Estimated by a model fitted to DFT

Calculations on Ni migration by the interstitial mechanism in HfSiO4 (space group I41/amd) (zircon-type, charge +1) with ML-predicted hybrid DFT (HSE06) yield a migration barrier of 0.44 eV.
With ML-estimated hybrid DFT (HSE06), we obtain for interstitial Cr next to interstitial Ni in wurtzite BeO (space group P63mc) (remark: shallow levels aren't counted) a (2-/4-) transition level above the valence band of 9.26 eV.
With ML-hybrid DFT (HSE06), we obtain for the C_{O}–S_{O} pair in α-Al2O3 a pairing energy (energy cost of separating the pair) for C_{O}^{4+} + S_{O}^{2+} → (C_{O}-S_{O})^{6+} of 0.47 eV.
With surrogate hybrid DFT (HSE06), we obtain for the Si_{Al}–K_{i} pair in Al1 N1 (remark: shallow levels aren't counted) a (2+/0) transition level above the valence band of 4.54 eV.
Calculations on the Ca_{Hf}–P_{O} pair in baddeleyite-type HfO2 with ML-hybrid DFT (HSE06) (remark: shallow levels aren't counted) yield a (5+/3+) transition level below the conduction band of 4.42 eV.
Calculations on C on Si's site next to vanadium (V, which isn't a vacancy) on Ge's site in zinc-blende SiGe (space group F-43m) (an ordered alloy) with ML-estimated hybrid DFT (HSE06) yield a pairing energy (energy cost of separating the pair) for EF at midgap of 0.34 eV.
With ML-DFT (r2SCAN), we obtain for diffusion of the Cd_{Cu}-V_{Cu} complex in Cu a migration barrier of 0.85 eV.
With ML-predicted hybrid DFT (HSE06), we obtain for the Cd_{Zr}–Cl_{i} pair in monoclinic ZrO2 (remark: shallow levels aren't counted) a (2+/+) double donor level above the valence band of 0.4 eV.
With ML-hybrid DFT (HSE06), we obtain for a complex of a vacancy on the oxygen sublattice and vanadium at an interstitial site in alpha-SnO a pairing energy (energy cost of separating the pair) for EF at the VBM of 0.4 eV.
Calculations on Al on Ga's site next to C on Ga's site in β-Ga2O3 (space group C2/m) with estimated hybrid DFT (HSE06) (remark: shallow levels aren't counted) yield a (2+/+) double donor level above the valence band of 0.44 eV.
Calculations on Ba on Al's site next to Hf on Al's site in rhombohedral LaAlO3 (space group R-3c) with ML-hybrid DFT (HSE06) yield a pairing energy (energy cost of separating the pair) for Ba_{Al}^{0} + Hf_{Al}^{+} → (Ba_{Al}-Hf_{Al})^{+} of 0.16 eV.
Calculations on the Cd_{W}–Cl_{S} pair in 2H-WS2 (space group P6_3/mmc, no. 194) with ML-predicted hybrid DFT (HSE06) (remark: shallow levels aren't counted) yield a (-/2-) double acceptor level above the valence band of 1.09 eV.
Calculations on diffusion of the Br_{N}-V_{N} complex in B1 N1 (space group F-43m, no. 216) (zinc-blende, q = +3) with estimated hybrid DFT (HSE06) yield a migration barrier of 6.34 eV.
Calculations on the W_{Ga}–Cu_{i} pair in As1 Ga1 with surrogate hybrid DFT (HSE06) yield a pairing energy (energy cost of separating the pair) for W_{Ga}^{0} + Cu_{i}^{+} → (W_{Ga}-Cu_{i})^{+} of 0.44 eV.
Calculations on the Mg_{Ga}–V_{N} pair in Ga1 N1 with ML-estimated hybrid DFT (HSE06) (remark: shallow levels aren't counted) yield a (2+/0) transition level above the valence band of 0.77 eV.
With ML-predicted hybrid DFT (HSE06), we obtain for the S_{F}–Te_{F} pair in alpha-CaF2 a pairing energy (energy cost of separating the pair) for neutral defects of 2.53 eV.